# Predictions of a model fitted to DFT (not simulated directly)

When amorphous Ta38Mg30Al26Si6 oxide is calculated with ML-r2SCAN (remark: a learned potential made the glass), the estimated energy gap including band tails is 3.94 eV.

When SmHoCl2O2 (I4/m) is calculated with ML-PBEsol+U, the static relative permittivity is 13.8.